# Learned estimates of DFT results for known or invented materials (not first-principles results)

Formula; Space group; Functional; Maximum atomic magnetic moment μ_max [Bohr magnetons]
NaMnIrO4; P4_322, No. 95; ML-r2SCAN+U; 3.59